{"compound": "hexagonal Hf₂PS", "space_group": "P6₃/mmc", "method": "ML-DFT-r2SCAN", "plasma frequency [eV]": 4.57}